Machine-learning estimates, not calculations

- rutile SnO2 (P42/mnm), missing O atom beside Mg on the Sn site: surrogate HSE06 E_B (neutral) 5.06 eV
- hexagonal GaN, Ca_Ga-Mo_Ga complex: ML-predicted HSE06 complex binding energy, Ca_Ga(-1) + Mo_Ga(+3) → Ca_Ga–Mo_Ga(+2) 1.53 eV
- β-Ga2O3, interstitial Ga beside Se substituting for O: ML-predicted HSE06 charge-conserving binding energy for Se_O(0) + Ga_i(+3) → Se_O–Ga_i(+3) 0.37 eV
- germanium, complex of an interstitial Na atom and Bi occupying one Ge site at nearest-neighbour separation: estimated HSE06 pair binding energy for a Fermi level at the conduction band's bottom 0.08 eV
- InGaZnO4 (P2/m), vacancy of In next to a vacancy of In, an ordered alloy: ML-predicted HSE06 complex binding energy, v_In(-3) + v_In(0) → v_In–v_In(-3) 0.83 eV
- α-quartz SiO2, Ba on Si's site next to interstitial N: ML-predicted HSE06 binding energy in the neutral charge state 3.72 eV
- diamond cubic Si (Fd-3m), interstitial Cr next to interstitial Si: ML-estimated HSE06 neutral binding energy 2.28 eV
- 4H-SiC (P63mc), first-neighbour pair formed by the C interstitial and interstitial Mn: surrogate HSE06 complex binding energy, C_i(+1) + Mn_i(+2) → C_i–Mn_i(+3) 0.9 eV
- monoclinic ZrO2, Si_O-W_Zr complex: estimated HSE06 binding energy, neutral complex from neutral partners 2.52 eV
- theta-Al2O3 (C2/m), one Ge atom in place of a host Al atom paired with Ga on the Al sublattice at nearest-neighbour distance: ML-predicted HSE06 pair binding energy for a Fermi level at the valence band's top -0.01 eV
- In0.5Ga0.5As, with In and Ga in alternate (001) planes (the real alloy is mostly random), tin in place of one gallium atom beside lithium replacing an indium atom: ML-HSE06 binding energy (positive if they attract) (between neutral defects) 0.99 eV
- cubic Y2O3 (Ia-3), B on Y's site next to interstitial O: estimated HSE06 binding energy (positive if they attract) (between neutral defects) 0.61 eV